Estimated by a model fitted to DFT

[ML-predicted r2SCAN+rVV10] In(110) [I4/mmm] on RbBr(110) [Fm-3m] (remark: this method failed a lab check: work of separation): ideal work of separation (W_sep) = 0.28 J m⁻²
[ML-predicted r2SCAN+rVV10] P63mc Ru7B3(11-20) on Pnma Ir2Si(010): ideal work of separation (W_sep) = 4.55 J m⁻²
[ML-predicted r2SCAN+rVV10] Ru(10-11) [P6_3/mmc] on V(110) [Im-3m]: ideal work of separation (W_sep) = 6.11 J m⁻²
[ML-predicted r2SCAN+rVV10] YPt3(100) [Pm-3m] on MgGeAs2(001) [I-42d] (remark: this method failed a lab check: work of separation): ideal work of separation (W_sep) = 3.25 J m⁻²
[ML-predicted r2SCAN+rVV10] Os(0001)/FeB-structured HfSi(111) stack (remark: this method has passed no lab check, and failed one on pairs that react): separation work = 4.16 J m⁻²
[ML-predicted r2SCAN+rVV10] ScB2(11-20) [P6/mmm] on TiSb2(101) [I4/mcm]: ideal work of separation (W_sep) = 2.25 J m⁻²
[ML-predicted r2SCAN+rVV10] Pd(111)/B-terminated aluminium diboride-structured HfB2(0001) stack (remark: this method has passed no lab check, and failed one on pairs that react): separation work = 4.58 J m⁻²
[ML-predicted r2SCAN+rVV10] PdCoO2(01-12) [R-3m] on RbTmO2(10-14) [R-3m] (remark: this method failed a lab check: work of separation): ideal work of separation (W_sep) = 1.07 J m⁻²
[ML-predicted r2SCAN+rVV10] InAs(110) [F-43m] on SnTe(110) [Fm-3m]: ideal work of separation (W_sep) = 0.74 J m⁻²
[ML-predicted r2SCAN+rVV10] CuSe2(010) [Pnnm] on LaCuO3(01-12) [R-3c]: ideal work of separation (W_sep) = 0.98 J m⁻²
[ML-predicted r2SCAN+rVV10] Pnnm CuSe2(010) on Pmc21 AlGaN2(110) [wurtzite (10-10)] (remark: this method failed a lab check: work of separation): ideal work of separation (W_sep) = 1.16 J m⁻²
[ML-predicted r2SCAN+rVV10] P6/mmm HfB2(0001) on Pm-3m Ba3SnO(100): ideal work of separation (W_sep) = 2.17 J m⁻²
[ML-predicted r2SCAN+rVV10] Pm-3n Nb3Au(100) on Pca21 HfO2(100) (remark: this method failed a lab check: work of separation): ideal work of separation (W_sep) = 2.51 J m⁻²
[ML-predicted r2SCAN+rVV10] CuGaTe2(110) [I-42d] on LiAlSi(110) [F-43m]: ideal work of separation (W_sep) = 1.44 J m⁻²
[ML-predicted r2SCAN+rVV10] MgAu(100) [Pm-3m] on ZnGa2Te4(001) [I-4] (remark: this method failed a lab check: work of separation): ideal work of separation (W_sep) = 1.5 J m⁻²
[ML-predicted r2SCAN+rVV10] CaCd2Sb2(0001) [P-3m1] on Ac2O3(0001) [P-3m1]: ideal work of separation (W_sep) = 0.78 J m⁻²
[ML-predicted r2SCAN+rVV10] ScSe(100) [Fm-3m] on Co2FeAl(110) [Fm-3m]: ideal work of separation (W_sep) = 2.27 J m⁻²
[ML-predicted r2SCAN+rVV10] Co(0001) [P6_3/mmc] on SnO2(100) [P4_2/mnm] (remark: this method failed a lab check: work of separation): ideal work of separation (W_sep) = 2.07 J m⁻²
[ML-predicted r2SCAN+rVV10] Fm-3m VH2(111) on Fm-3m Li2S(111) (remark: this method failed a lab check: work of separation): ideal work of separation (W_sep) = 0.41 J m⁻²
[ML-predicted r2SCAN+rVV10] Ni(100) [Fm-3m] on Mo3Al2C(100) [P4_132]: ideal work of separation (W_sep) = 4.7 J m⁻²
[ML-predicted r2SCAN+rVV10] ScNiBi(110) [F-43m] on LaYO3(001) [Pnma]: ideal work of separation (W_sep) = 2.03 J m⁻²
[ML-predicted r2SCAN+rVV10] Fd-3m ScNi2(111) on P63/mmc BN(0001) (remark: this method failed a lab check: work of separation): ideal work of separation (W_sep) = 1.02 J m⁻²
[ML-predicted r2SCAN+rVV10] AgInTe2(001) [I-42d] on CdO(100) [Fm-3m]: ideal work of separation (W_sep) = 0.35 J m⁻²
[ML-predicted r2SCAN+rVV10] ZrSiSe(001) [P4/nmm] on ZnGeAs2(100) [I-42d] (remark: this method failed a lab check: work of separation): ideal work of separation (W_sep) = 0.19 J m⁻²
[ML-predicted r2SCAN+rVV10] Co(0001)/wurtzite-structured GaN(11−20) stack (remark: this method failed its lab check): separation work = 2.4 J m⁻²
[ML-predicted r2SCAN+rVV10] Cs2PbCl6(100) [Fm-3m] on Ga2O3(01-12) [R-3c]: ideal work of separation (W_sep) = 0.3 J m⁻²
[ML-predicted r2SCAN+rVV10] Co(110) [Fm-3m] on AgInS2(110) [I-42d] (remark: this method failed a lab check: work of separation): ideal work of separation (W_sep) = 2.01 J m⁻²
[ML-predicted r2SCAN+rVV10] Ni2Si(100) [Pnma] on Sm(0001) [P6_3/mmc]: ideal work of separation (W_sep) = 3.43 J m⁻²
[ML-predicted r2SCAN+rVV10] ScNiSb(110) [F-43m] on RbNdSe2(10-14) [R-3m]: ideal work of separation (W_sep) = 0.81 J m⁻²
[ML-predicted r2SCAN+rVV10] LaBi(100) [Fm-3m] on Nb4N5(100) [I4/m]: ideal work of separation (W_sep) = 1.13 J m⁻²
[ML-predicted r2SCAN+rVV10] Cmcm Fe3Al2Si4(010) on R-3c Ga2O3(01-12) (remark: this method failed a lab check: work of separation): ideal work of separation (W_sep) = 1.91 J m⁻²
[ML-predicted r2SCAN+rVV10] TaRu(101) [P4/mmm] on BAsO4(100) [I-4] (remark: this method failed a lab check: work of separation): ideal work of separation (W_sep) = 2.87 J m⁻²